Surrogate-model predictions

1. monoclinic yttrium tantalate (001) with a cubic silver oxide (100) overlayer: ML-predicted r2SCAN+rVV10 interface separation energy 1.07 J/m2
2. Cu₃Au(111) on top of rutile-type osmium dioxide (110): ML-predicted r2SCAN+rVV10 (remark: this method has passed no lab check, and failed one on pairs that react) work of interfacial separation per unit area 1.71 J/m2
3. tetragonal pentaniobium trisilicide (110) with a hexagonal tantalum disilicide (101̄1) overlayer: ML-predicted r2SCAN+rVV10 interface separation energy 3.97 J/m2
4. tetragonal pentavanadium trisilicide (110) with a cubic LaRh₂(111) overlayer: ML-predicted r2SCAN+rVV10 interface separation energy 3.16 J/m2
5. Fm-3m Pt(110) on F-43m GaN(110): ML-predicted r2SCAN+rVV10 (remark: this method failed a lab check: work of separation) interface separation energy 2.64 J/m2
6. cubic platinum(100) with a hexagonal titanium(0001) overlayer: ML-predicted r2SCAN+rVV10 interface separation energy 6.68 J/m2
7. Fddd BaAu2P4(111) on Pnma GeSe(001): ML-predicted r2SCAN+rVV10 interface separation energy 1.12 J/m2
8. tetragonal silver aluminum selenide (101) with a cubic Na₃OCl(100) overlayer: ML-predicted r2SCAN+rVV10 interface separation energy 1.11 J/m2
9. tetragonal dicobalt boride (110) with a cubic bismuth ruthenate (111) overlayer: ML-predicted r2SCAN+rVV10 interface separation energy 2.91 J/m2
10. monoclinic Ta₆S(001) with a tantalum nitride (112̄0) (P6̄m2) overlayer: ML-predicted r2SCAN+rVV10 interface separation energy 4.7 J/m2
11. hexagonal ZrNi₃(101̄1) with a tetragonal NbIr(100) overlayer: ML-predicted r2SCAN+rVV10 interface separation energy 4.98 J/m2
12. chromium(110) on top of rock salt-type lithium chloride (110): ML-predicted r2SCAN+rVV10 (remark: this method failed a lab check: a work of adhesion's change between two substrates) work of interfacial separation per unit area 0.75 J/m2
13. Fd-3m YPt2(100) on Pm-3m ScRh3(100): ML-predicted r2SCAN+rVV10 interface separation energy 3.91 J/m2
14. tetragonal Ba₄Sb₂O(001) with a cubic TmAu(100) overlayer: ML-predicted r2SCAN+rVV10 (remark: this method failed a lab check: work of separation) interface separation energy 1.17 J/m2
15. cubic Co₂FeSi(111) with an orthorhombic zirconium pentatelluride (010) overlayer: ML-predicted r2SCAN+rVV10 interface separation energy 1.82 J/m2
16. P4/mmm FePd(001) on Pnma CaZrO3(010): ML-predicted r2SCAN+rVV10 (remark: this method failed a lab check: work of separation) interface separation energy 2.25 J/m2